To the reader: each result here is what a machine-learned model estimates the named functional would give, not a calculation or measurement. Some random noise has been added.

For the solute segregation energy (energy with the dopant at its preferred interface site less that with it in the semiconductor) of an interstitial Al atom at an interface site in the amorphous Y0.8Ta0.2O1.7/SiGe3(001) stack (remark: an idealized interface; a learned potential made the glass), ML-r2SCAN yields -4.13 eV.
Result for the first-neighbour pair formed by the Pt_i defect and an interstitial Fe atom in hafnon, HfSiO4 (remark: all defects neutral), ML-HSE06 level, defect-defect binding energy: 1.3 eV.
In the case of the Ni_i defect at the Ge(111) face beneath a layer of TiC (remark: an idealized interface), the segregation energy (energy change on moving the dopant from inside the semiconductor to its most stable interface site) from ML-r2SCAN is about -1.2 eV.
[ML-HSE06] The pairwise binding energy for a single S atom replacing N as a nearest neighbour of a single Mo interstitial in cubic BN (remark: all defects neutral) is 1.3 eV.
What does ML-r2SCAN+rVV10 give for the relaxed work of adhesion of TiAl(101) in contact with orthorhombic perovskite-type CaZrO3(001) across an interface containing a sheet density of 6.5e14 O atoms per cm² (remark: this method failed a lab check: a work of adhesion's change between two substrates)? 1.6 J/m2.
Within the ML-r2SCAN approximation, the work of separation (relaxed, with the impurity staying on whichever surface gives the lower energy) for Bi(0001) deposited over H at a coverage of 1 ML on CoSi2(110) (fluorite structure) (remark: not checked against measurements) takes the value 0.4 J/m2.
Method: ML-HSE06; property: pairing energy (isolated neutral defects minus neutral pair, positive if bound); structure: substitutional Te on the O site as a nearest neighbour of Hf at a site normally held by Ge in GeO2 (P42/mnm); value: -0.1 eV.
The ML-HSE06 data give the neutral-pair binding energy for the first-neighbour pair formed by C at an interstitial site and a single As atom replacing Ti in TiO2 (P42/mnm) as 1.9 eV.
